Values estimated by a neural network for known or invented materials:

At the ML-DFT (r2SCAN) level, ZnWB₄ [P6/mmm, #191] shows a resistivity ρ at 300 K of 16.4 μΩ cm.

According to ML-DFT (r2SCAN), Y₃Ru [Pnma, #62] has a resistivity ρ at 300 K of 143 μΩ cm.

According to ML-DFT (r2SCAN), ordered GdSe₀.₇₅S₀.₂₅ [Cmmm, #65] has a resistivity ρ at 300 K of 40.5 μΩ cm.

According to ML-DFT (r2SCAN), Ca₃Mg₂In₂ [Immm, #71] has a resistivity ρ at 300 K of 33.4 μΩ cm.

According to ML-DFT (PBEsol), SrAl₃ [P6₃/mmc, #194] has a resistivity ρ at 300 K of 23.6 μΩ cm.

According to ML-DFT (r2SCAN), TiZrN [F4̄3m, #216] has a resistivity ρ at 300 K of 44.4 μΩ cm.

According to ML-DFT (r2SCAN), HoFe₅P₃ [Pnma, #62] has a resistivity ρ at 300 K of 111 μΩ cm.

At the ML-DFT (r2SCAN) level, YIrP [P63/mmc] shows a resistivity ρ at 300 K of 43.2 μΩ cm.